Estimates from a network trained on simulations for materials that may not exist.

crystal, space group, case, functional, remark, result
BaIn3Sn, P4/nmm, -, ML-DFT (r2SCAN), -, ħω_p 4.36 eV
Si3Te2Se, "P-3m1, no. 164", -, ML-hybrid DFT (HSE06), -, estimated band gap 0.00 eV
WF, "Pmma, no. 51", -, ML-DFT (r2SCAN), -, ρ(300 K) 35.8 μΩ-cm
Li2Hf3Pd2YIn3, "Imm2, no. 44", -, ML-HSEsol, -, estimated band gap 0.49 eV
Pt4Cu7Au, P-3m1, (10-10) surface, ML-RPBE, -, surface energy 1.28 J m⁻²
SrWO4, I41/a, La on Sr's site, ML-r2SCAN with HSE06 band edges, further charges may be stable, (−1/0) defect level above the top of the valence band 5.77 eV
"β-Ga0.5Al1.5O3/β-AlGa0.5In0.5O3, (010) orientation, at the in-plane lattice constant of β-Al0.5Ga1.5O3", -, -, an ML model of a dielectric-dependent hybrid+SOC, this method failed a lab check, valence band offset of β-Al1.5Ga0.5O3 with respect to β-AlIn0.5Ga0.5O3 -0.13 eV
CsPO3, "I-4, no. 82", "(100) slab, from the bulk band edges", ML-DFT (r2SCAN), -, ionization energy 7.28 eV
La3Se4 on InAlAs2(001), -, -, ML-r2SCAN with HSE06 band edges, this method failed a lab check, Schottky barrier Φn 0.35 eV
amorphous (SnO2)0.615(ZnO)0.198(HfO2)0.146(In2O3)0.042, -, -, ML-r2SCAN+rVV10, a learned potential made the glass, ΔE_form -2.02 eV/atom
orthorhombic TiGe2(010)/kesterite-type Cu2ZnGeTe4(001) interface, -, -, ML-r2SCAN+rVV10 with HSE06 band edges, this method failed a lab check, Schottky barrier Φn 0.12 eV
Ba3Cu2O4F2, "I4/mmm, no. 139", -, ML-r2SCAN+U, -, formation enthalpy -2.52 eV/atom